Zn2Ge3As2P (space group P21/c), neutral vacant germanium site (VGe), Ge-rich conditions by ML-r2SCAN+rVV10 → formation energy 1.69 eV
Ti2CrB6 (space group P6/mmm) by ML-r2SCAN meta-GGA → shear modulus 242 GPa
BeTe (001)/YC2 interface by ML-r2SCAN meta-GGA → interface energy -0.46 J/m²
SrMg2As2 (space group P-3m1), vacant arsenic site (VAs) by ML-r2SCAN+rVV10 with HSE06 band edges (remark: further charges may be stable) → transition level above valence band (+1/0) 1.86 eV
BAlO3 (space group C2/m), (40-1) surface by an ML model of the study of adsorption in HSE06+D4 (starting from r2SCAN's structures) → adsorption energy of F by HSE06+D4 1.50 eV
Ra2TbNbO6 (space group R-3m) by ML-PBE0 → electronic permittivity 4.19
solid solution of beryllium in aluminum at a temperature of 550 K by ML-r2SCAN meta-GGA → free energy of segregation to grain boundaries -0.38 eV
GaN/a-P0.9Al0.1O2.4 interface by ML-r2SCAN with hybrid band edges (remark: a learned potential made the glass; this method failed a lab check) → electron barrier 4.86 eV